# Properties predicted by machine learning for materials that may not exist (not first-principles results)

Formula, Symmetry, System, Method, Remark, Result
BaAu₄Al₈Ge, P4mm, -, ML-DFT-HSE06, -, predicted band gap 0.0 eV
niobium diselenide (0001) [P6₃/mmc] on a magnesium germanide (111) [Fm3̄m] substrate, -, -, ML-r²SCAN+rVV10 with HSE06 band edges, this method failed a lab check, electron barrier 0.4 eV
aluminum nitride–AlP₀.₅As₀.₅ heterointerface grown on GaAs(001), -, -, ML-HSE06 with spin–orbit coupling, this method failed a lab check, hole barrier from the first layer into the second -1.0 eV
antifluorite-type sodium oxide (111)/cobalt(0001) interface, -, -, ML-r²SCAN+rVV10 with HSE06 band edges, -, electron barrier 2.5 eV
Cs₄AuI₃, Cmmm, -, ML-r²SCAN+rVV10, without LO-TO splitting, highest zone-center phonon 118 cm⁻¹
NaTlTiF6, P312, -, ML-DFT-r2SCAN, -, electron effective mass 20 electron masses
amorphous Sb₅₅Se₂₉Te₁₆, -, -, ML-r²SCAN+rVV10, a learned potential made the glass, density 5.7 g/cm³
Mg₃ZnSe₄, P4̄3m, "Mg-site vacancy (V(Mg)), growth conditions giving the lowest defect formation energy", ML-r²SCAN+rVV10 with HSE06 band edges, further charges may be stable, formation energy with Fermi level in mid gap 1.7 eV
La4PTeS2, P2/m, -, ML-r²SCAN+rVV10, -, bulk modulus 76 GPa
amorphous As₄₀Si₁₅Se₄₅, -, -, ML-r²SCAN+rVV10, a learned potential made the glass, formation energy -0.1 eV/atom
Mg₁₇PtAg₁₁, Cmmm, -, ML-DFT-r2SCAN, -, predicted band gap 0.0 eV
lithium scandate, R3̄m, Mg substituting for Sc (Mg(Sc)), ML-r²SCAN with HSE06 band edges, further charges may be stable, transition level above valence band (0/-1) 0.9 eV
BaV2TeO8, P21/c, Tm on Ba's site, ML-DFT-HSE06, further charges may be stable; 4f levels left out, transition level above valence band (+1/0) 2.3 eV
Tb2Hf2O7, Fd-3m, -, ML-DFT-r2SCAN, -, electron effective mass 0.6 electron masses
Hg₄Se₃S, I4̄2m, -, ML-r²SCAN+rVV10, -, shear modulus 13 GPa
Ta₄Ti₈Co₃B₃, I4mm, -, ML-DFT-r2SCAN, -, shear modulus 88 GPa
"film of V₃Rh on silicon(100), with B segregation", -, -, ML-r²SCAN with HSE06 band edges, this method failed a lab check, electron barrier 0.5 eV
amorphous 55.5La₂O₃-31.9SiO₂-12.6Al₂O₃ (mol%), -, -, ML-DFT-r2SCAN, a learned potential made the glass, formation energy -3.5 eV/atom
hafnium diselenide, P3̄m1, Nb substituting for Hf (Nb(Hf)), ML-r²SCAN+rVV10 with HSE06 band edges, further charges may be stable, transition level above valence band (+1/0) 0.5 eV
tin, I4₁/amd, isolated Al solute atom, ML-DFT-r2SCAN, -, heat of solution from its element 0.4 eV
LaPd₃(111) [Pm3̄m] on a CaNb₂O₄(010) [Pbcm] substrate, -, -, ML-r²SCAN+rVV10 with HSE06 band edges, this method failed a lab check, electron barrier 2.1 eV
RbNaS2O7, P-1, "Na and S on each other's sites, charge: 0", ML-DFT-r2SCAN, -, energy to exchange two nearby atoms 4.1 eV
C₁₅H₁₂N₄OS, P1̄, -, ML-r²SCAN+rVV10, -, hole mass 9 m_e
Pt₃B, C2/m, (001) surface plane, ML-DFT-r2SCAN, -, work function 5.4 eV
Sc₃Ta₁₆Cu₁₄Se₁₆, C2/m, -, ML-vdW-DF3-opt2, -, formation energy -0.5 eV per atom
Sc₆Ge₉O₁₁, R3m, (112̄0) surface plane, ML-DFT-r2SCAN, -, surface energy 1.1 J/m²
film of indium on 3C-SiC(110), -, -, ML-r²SCAN with HSE06 band edges, this method failed a lab check, electron barrier 0.7 eV
Bi₃LaTe₆, R3̄m, -, ML-r²SCAN+rVV10, -, bulk modulus 28 GPa
Fm-3m Ag(100) on I-4 Hg2GeSe4(001), -, -, ML-r²SCAN+rVV10, this method failed a lab check, work of separation 1.0 J/m²
Ge₀.₄₀₆₂₅Si₀.₅₉₃₇₅–Si₀.₅₉₃₇₅Ge₀.₃₁₂₅Sn₀.₀₉₃₇₅ heterointerface grown on Si₀.₅Ge₀.₅(001), -, -, ML-HSE06 with spin–orbit coupling, this method failed a lab check, hole barrier from the first layer into the second -0.2 eV
Li₄AlNbO₆, Cmcm, -, ML-DFT-r2SCAN, without LO-TO splitting, highest zone-center phonon 802 cm⁻¹
gallium arsenide–Al₀.₄₃₇₅In₀.₅₆₂₅P heterointerface grown on In₀.₁₈₇₅Ga₀.₈₁₂₅As(001), -, -, ML-HSE06 with spin–orbit coupling, this method failed a lab check, hole barrier from the first layer into the second 0.7 eV